compound & space group & system & method & remark & result \\
\hline
Cd$_{0.3125}$Zn$_{0.6875}$Se–Zn$_{0.75}$Cd$_{0.1875}$Mg$_{0.0625}$S$_{0.375}$Se$_{0.625}$ heterointerface on InP(001) & - & - & ML-HSE06 + spin-orbit coupling & this method failed a lab check & valence band discontinuity ΔE$_v$ (positive if higher in Zn$_{0.6875}$Cd$_{0.3125}$Se) 0.1 eV \\
LaLu$_{0.5}$Al$_{0.5}$O$_3$–NaSbO$_3$ heterointerface on Ba$_{0.5}$Sr$_{0.5}$TiO$_3$(001) & - & - & an ML model of a dielectric-dependent hybrid + spin-orbit coupling & this method failed a lab check & valence band discontinuity ΔE$_v$ (positive if higher in LaAl$_{0.5}$Lu$_{0.5}$O$_3$) 0.9 eV \\
InSb$_{0.25}$As$_{0.75}$–In$_{0.1875}$Al$_{0.8125}$P$_{0.125}$Sb$_{0.875}$ heterointerface on InP(001) & - & - & ML-HSE06 + spin-orbit coupling & this method failed a lab check & valence band discontinuity ΔE$_v$ (positive if higher in InAs$_{0.75}$Sb$_{0.25}$) 0.0 eV \\
NaBr(100) (Fm$\bar{3}$m)/ScPO$_4$(100) (I4$_1$/amd) interface & - & - & ML-r²SCAN+rVV10 with HSE06 band edges & - & valence band discontinuity ΔE$_v$ (positive if higher in NaBr) 1.5 eV \\
amorphous Bi$_{0.54}$Ti$_{0.46}$O$_{1.413}$N$_{0.211}$ & - & - & ML-DFT (r2SCAN) & a learned potential made the glass & low-frequency dielectric constant 31 \\
YPt$_3$/ZnSe(001) & - & - & ML-DFT (r2SCAN) & - & energy per unit interface area 0.2 J m⁻² \\
zinc iodide (ZnI$_3$) & C2 & (11$\bar{1}$) face & ML-DFT (r2SCAN) & - & specific surface energy 0.1 J m⁻² \\
BaS(100) (Fm$\bar{3}$m)/K$_2$PtS$_2$(001) (Immm) interface & - & - & ML-r²SCAN+rVV10 & this method failed a lab check & interfacial work of separation 0.4 J m⁻² \\
ordered ReBr$_{0.5}$Cl$_{3.5}$ & P2$_1$/c & - & ML-r²SCAN+rVV10 & - & effective hole mass 14 m0 \\
dysprosium thulium oxide (DyTm$_3$O$_6$) & R3 & (0001) face & ML-DFT (r2SCAN) & - & specific surface energy 1.7 J m⁻² \\
amorphous Al$_{0.84}$Zr$_{0.16}$O$_{0.351}$N$_{0.819}$ & - & - & ML-r²SCAN+rVV10 & a learned potential made the glass & modulus of elasticity 196 GPa \\
Zn7BeTeSe7 & P1 & - & ML-DFT (r2SCAN) & - & predicted energy band gap 2.1 eV \\
Tb3Mo2Ge4 & C2/m & (20-1) surface & ML-DFT (r2SCAN) & - & specific surface energy 1.3 J m⁻² \\
Al0.6875Ga0.3125Sb/Cd0.125Mg0.875Se0.9375Te0.0625 on In0.9375Al0.0625As(001) & - & - & ML-HSE06 + spin-orbit coupling & this method failed a lab check & conduction band discontinuity ΔE$_c$ (positive if higher in Cd$_{0.125}$Mg$_{0.875}$Se$_{0.9375}$Te$_{0.0625}$) -0.4 eV \\
Mo & P6$_3$/mmc & dilute Si solute & ML-DFT (r2SCAN) & - & solution energy E$_{sol}$ (elemental solute reference) -0.6 eV \\
intermetallic Ca$_2$Mg$_3$Ru$_5$ & P4mm & - & ML-DFT (r2SCAN) & - & bulk modulus 69 GPa \\